{"compound": "MnYC2", "space_group": "Cmcm, orthorhombic", "system": "(130) slab", "method": "ML-r²SCAN", "workfunction [eV]": 3.33}
{"compound": "a-SiAlTaYOx (Si:Al:Ta:Y = 35:35:21:9)", "method": "an ML model of a learned potential", "ρ [g cm⁻³]": 3.90}